Predictions of a model fitted to DFT (not calculations)

ML-PBEsol run on Ni3CuN (Pm-3m) finished: estimated band-gap energy = 0.00 eV